# Surrogate-model predictions (not simulated directly)

glassy Se67Sb17As16 was studied in ML-r²SCAN+rVV10 (remark: a learned potential made the glass), where its Young's modulus of elasticity equals 16.6 GPa.
YBiS3 (P21/m) was studied in ML-r²SCAN+rVV10 (remark: without LO-TO splitting), where its highest Γ-point phonon frequency equals 313 1/cm.
Beryllium vacancy hopping in ordered BeTe0.125Se0.875 (F-43m) (ion charge: 2, path: the easiest) was studied in ML-r²SCAN on a learned potential's paths, where its Em equals 1.60 eV.
Within ML-r2SCAN, lithium indium telluride (I4/mcm) is found to have an optical dielectric constant of 7.63.
Ba2AgMoO6 (C2/m) (evaluated at temperature T = 300 K) was studied in ML-r2SCAN, where its κ_lat without phonon-isotope scattering equals 1.60 W m-1 K-1.
Be9C3N2 (Pnnm) was studied in ML-r2SCAN, where its hole effective mass equals 0.62 m₀.
Within ML-r2SCAN, Ru3As2P (Pnma) is found to have a bulk modulus B0 of 204 GPa.
Ag2GeSeO2 (Cmc21) was studied in ML-r2SCAN, where its optical dielectric constant equals 6.11.
A tungsten-on-samarium antisite in Sm2W3O12 (Pbcn) was studied in ML-r²SCAN with HSE06 band edges (remark: further charges may be stable; 4f levels left out), where its (+/0) donor level above the valence band equals 3.80 eV.
the junction between SiGe (Ge content 90.625%) and AlAs on a (001) InP substrate was studied in ML-HSE06+SOC (remark: this method failed a lab check), where its conduction band step from Si0.09375Ge0.90625 to AlAs equals 0.30 eV.
Within ML-HSE06, the oxygen self-interstitial in RbYO2 (R-3m) (remark: further charges may be stable) is found to have a (+/0) donor level above the valence band of 0.75 eV.
A (0 1 1)-oriented surface of Co5NiPt6 (Immm) was studied in an ML model of the study of adsorption in HSE06 (starting from r²SCAN+rVV10's structures), where its E_ads(H) from HSE06 equals -0.60 eV.